Within ML-r2SCAN meta-GGA, ordered Cd0.5Zn0.5Cl2 (100) in #110 is found to have a VBM depth below vacuum of 7.69 eV. The (0001) surface of LuMg2SbO6 in R-3 was studied in ML-r2SCAN+U+rVV10, where its VBM depth below vacuum equals 5.54 eV. The (100) surface of Zr3O3N2 in C2 was studied in ML-r2SCAN meta-GGA, where its VBM depth below vacuum equals 5.30 eV. The (111) surface of LiAs3O8 in P21/c was studied in ML-r2SCAN meta-GGA, where its VBM depth below vacuum equals 8.12 eV. The (1-22) surface of Mn23FeO32 in P-1 was studied in ML-r2SCAN+U, where its VBM depth below vacuum equals 4.71 eV. Within ML-r2SCAN+rVV10, PbZrO4 (110) in #65 is found to have a VBM depth below vacuum of 7.64 eV. Within ML-r2SCAN meta-GGA, Ca2MgGeF2 (10-10) in #194 is found to have a VBM depth below vacuum of 2.91 eV. Within ML-r2SCAN+rVV10, Li4Zn5Co4S13 (010) in #4 is found to have a VBM depth below vacuum of 5.74 eV. Within ML-r2SCAN+rVV10, Y3CuGeS7 (10-10) in #173 is found to have a VBM depth below vacuum of 5.80 eV. HgMn3S4 (010) in #31 was studied in ML-r2SCAN+rVV10, where its VBM depth below vacuum equals 5.90 eV. Within ML-r2SCAN meta-GGA, the (121) surface of CaMoO4 in Pbcn is found to have a VBM depth below vacuum of 7.60 eV. Within ML-r2SCAN+rVV10, HgZn2Be3Te6 (102) in #26 is found to have a VBM depth below vacuum of 5.39 eV. Within ML-r2SCAN meta-GGA, the (110) surface of Zn4Be3Pb3O13 in P-43n is found to have a VBM depth below vacuum of 6.74 eV. Within ML-r2SCAN meta-GGA, the (11-20) surface of ZnSe (zinc selenide) in #194 is found to have a VBM depth below vacuum of 5.70 eV. Within ML-r2SCAN+U, Rh2WO6 (110) in #58 is found to have a VBM depth below vacuum of 6.15 eV. Within ML-r2SCAN meta-GGA, In4SnS7 (010) in #7 is found to have a VBM depth below vacuum of 6.11 eV. RaCaCd2Ni4O8 (0001) in #156 was studied in ML-r2SCAN meta-GGA, where its VBM depth below vacuum equals 1.96 eV. The (121) surface of Sr3Hf2O7 in P2/c was studied in ML-r2SCAN+rVV10, where its VBM depth below vacuum equals 4.95 eV. Within ML-r2SCAN meta-GGA, Ag2Sb4Te7 (01-1) in #1 is found to have a VBM depth below vacuum of 4.86 eV. FrLiZnS2 (001) in #119 was studied in ML-r2SCAN meta-GGA, where its VBM depth below vacuum equals 2.50 eV. ordered Na2Se0.5S0.5 (100) in #216 was studied in ML-r2SCAN+D4, where its VBM depth below vacuum equals 4.09 eV. The (110) surface of CsScO2 in Pna21 was studied in ML-r2SCAN meta-GGA, where its VBM depth below vacuum equals 3.25 eV. MgAs2O4 (100) in #135 was studied in ML-r2SCAN meta-GGA, where its VBM depth below vacuum equals 6.59 eV. Within ML-r2SCAN meta-GGA, the (101) surface of LiLa2AgTe4 in P-4 is found to have a VBM depth below vacuum of 5.06 eV.